Task: estimate the ML-r2SCAN+rVV10 result for K6Ge32Te9 (space group Pmm2).
Answer: magnetic moment 0.000 μB/atom

Q: What does ML-r2SCAN give for AuSc$_3$ (space group Pm-3n, No. 223)?
A: The sunlight absorbed by an opaque piece is 43.0 %.

Task: estimate the ML-r2SCAN result for ZrBa$_3$O$_5$ (space group P4/nmm, No. 129).
Answer: density 5.88 g/cm³

Q: What does ML-r2SCAN shifted to the HSE06 gap give for Li6MgH8 (space group Fm-3m)?
A: The Abbe number is 23.2.

Q: What does ML-r2SCAN give for Sc2WO6 (space group I41/acd)?
A: The vibrational free energy (50 K) is 70.5 meV/atom.

Task: estimate the ML-r2SCAN result for Cu$_3$Ir$_2$ (space group R-3m, No. 166).
Answer: universal anisotropy index 1.05

Task: estimate the ML-r2SCAN result for Al$_4$Na$_9$ (space group C2/m, No. 12).
Answer: elastic constant (C44) 9.4 GPa

Task: estimate the ML-r2SCAN result for Ru$_2$Y$_3$As (space group P4/mmm, No. 123).
Answer: permittivity at 633 nm (ε1) -1.5